Estimates, from a fitted model

Table. ML-estimated phonon thermal conductivity [W/(m K)].
Y4MgFe intermetallic: 2.0
Sr3In4Ga12Sb18 (strontium indium gallium antimonide): 2.0
NaSb(BiS3)2: 0.77
Au2S2Sr: 1.5
Ir2NiBi intermetallic: 3.3
Li0.9AsZn0.1Se2: 1.0
Ba0.368Cd0.552Fe4Sb12.04 (barium cadmium iron antimonide): 1.6
Bi14Ca3Sn8: 1.0
As2.3CoP0.7 (space group Im-3): 16
Ba4Mn3Cd2Sb8 (barium manganese cadmium antimonide): 1.1
Na10CeSn12 (space group I-43m): 0.59
RbAl5Zn4Te12 (rubidium aluminum zinc telluride): 1.6
As4CdIn4Se (space group R3m): 6.5
CoBiPd: 2.1
Tl2WO4 (thallium tungsten oxide): 0.71
As2FeTe: 4.5